Output of a DFT surrogate for possibly hypothetical materials (not simulated directly):

## β-Al1.5Ga0.5O3/β-Al1.25In0.5Ga0.25O3 on β-Ga2O3(010)
an ML model of a dielectric-dependent hybrid+SOC results
remark: this method failed a lab check
VBM of the first layer relative to the second layer: 0.0 eV

## β-Al1.5In0.5O3/β-AlGaO3 heterojunction, coherently strained to (001)-oriented β-Al1.5In0.25Ga0.25O3
an ML model of a dielectric-dependent hybrid+SOC results
remark: this method failed a lab check
VBM of the first layer relative to the second layer: -0.1 eV

## β-Al0.75Ga1.25O3/β-AlGaO3 heterojunction, coherently strained to (−201)-oriented β-In0.5Ga1.5O3
an ML model of a dielectric-dependent hybrid+SOC results
remark: this method failed a lab check
VBM of the first layer relative to the second layer: 0.1 eV

## AgNb0.75Sb0.25O3/KNbO3 heterojunction, coherently strained to (001)-oriented Sr0.5Pb0.5SnO3
an ML model of a dielectric-dependent hybrid+SOC results
remark: this method failed a lab check
VBM of the first layer relative to the second layer: 0.3 eV

## LaScO3/Sr0.5Pb0.5SnO3 heterojunction, coherently strained to (001)-oriented Sr0.5Pb0.5SnO3
an ML model of a dielectric-dependent hybrid+SOC results
remark: this method failed a lab check
VBM of the first layer relative to the second layer: -0.5 eV

## PbZrO3/LaAl0.5Y0.5O3 heterojunction, coherently strained to (001)-oriented La0.5Bi0.5In0.5Lu0.5O3
an ML model of a dielectric-dependent hybrid+SOC results
remark: this method failed a lab check
VBM of the first layer relative to the second layer: 0.7 eV

## KNb0.75Sb0.25O3/KTaO3 heterojunction, coherently strained to (001)-oriented SrHfO3
an ML model of a dielectric-dependent hybrid+SOC results
remark: this method failed a lab check
VBM of the first layer relative to the second layer: 0.0 eV

## β-Al1.25In0.5Ga0.25O3/β-Al0.5In0.25Ga1.25O3 heterojunction, coherently strained to (010)-oriented β-Ga2O3
an ML model of a dielectric-dependent hybrid+SOC results
remark: this method failed a lab check
VBM of the first layer relative to the second layer: -0.2 eV

## Y0.5Bi0.5InO3/La0.5Y0.5LuO3 on KTaO3(001)
an ML model of a dielectric-dependent hybrid+SOC results
remark: this method failed a lab check
VBM of the first layer relative to the second layer: 0.4 eV

## Sr0.5Pb0.5Hf0.5Sn0.5O3/BaHf0.25Ti0.75O3 heterojunction, coherently strained to (001)-oriented SrZr0.75Sn0.25O3
an ML model of a dielectric-dependent hybrid+SOC results
remark: this method failed a lab check
VBM of the first layer relative to the second layer: 0.4 eV

## β-Al0.5In0.5GaO3/β-Al0.5In0.25Ga1.25O3 heterojunction, coherently strained to (−201)-oriented β-Al0.5In0.25Ga1.25O3
an ML model of a dielectric-dependent hybrid+SOC results
remark: this method failed a lab check
VBM of the first layer relative to the second layer: 0.2 eV

## β-Al0.25In0.5Ga1.25O3/β-In0.25Ga1.75O3 on β-AlIn0.25Ga0.75O3(−201)
an ML model of a dielectric-dependent hybrid+SOC results
remark: this method failed a lab check
VBM of the first layer relative to the second layer: 0.2 eV